Formula; Symmetry; System; Functional; Remark; Result
LaYS₂(CN₂); P3m1, no. 156; -; ML-r²SCAN; -; incompressibility 70 GPa
Cmcm La3TaO7(110) on Fd-3m Ge(100), fit 2; -; -; ML-r²SCAN+rVV10 with HSE06 band edges; -; ΔE_v (La₃TaO₇ relative to Ge) -3.05 eV
YNbO₄; I4₁/a, no. 88; v_O defect, in the growth regime where the defect forms most readily; ML-r²SCAN with HSE06 band edges; further charges may be stable; formation energy ΔE_f with the Fermi level at the center of the bandgap -0.01 eV
Hf₃Ru₅(100); Pbam, no. 55; -; ML-r²SCAN; -; electron work function 3.91 eV
Ni₄Ir₂Pt₃; C2/m, no. 12; -; ML-r²SCAN; -; shear modulus μ 108 GPa
Dion–Jacobson phase CsSr₂Nb₃O₁₀; -; -; ML-r²SCAN; -; electronic contribution to the dielectric constant from r2SCAN 4.33
Mn₄F₁₃(011̄8); R3̄m, no. 166; from the bulk band edges; ML-HSE06; -; ionisation energy 9.49 eV
amorphous SiO₂/HfO₂ with a mixed-oxide dipole layer (75% Sr, 25% Al); -; -; ML-r²SCAN; "a learned potential made the glass; this method failed a lab check; the HfO2 is largely crystalline"; threshold voltage shift -0.889 V
IrPd₃(010); Pnma, no. 62; -; ML-r²SCAN; -; E_ads(F) from r2SCAN 0.07 eV
Ca₂AsH; P4/nmm, no. 129; 300 K; ML-r²SCAN; -; lattice thermal conductivity κ_l in the absence of isotopic disorder 6.2 W m-1 K-1
AgZnAlTe₃; I4̄2d, no. 122; -; ML-r²SCAN; -; heat of formation -0.46 eV atom⁻¹
Pt alloyed with O (T = 650 K); -; -; ML-r²SCAN; -; ΔG_seg (bulk → GB) -0.50 eV
MgTe₂; Pa3̄, no. 205; -; ML-HSEsol; -; static dielectric constant 11.8
amorphous Ge35B54Co11; -; -; ML-r²SCAN; a learned potential made the glass; density 5.44 g/cm3
Sr2LaAl4Ge5; C2/m; -; ML-r²SCAN; -; free-carrier plasma frequency 3.18 eV
tin (100)/ilmenite-structured zinc metatitanate (0001) interface; -; -; ML-r²SCAN+rVV10 with HSE06 band edges; -; barrier height Φ_Bn 1.79 eV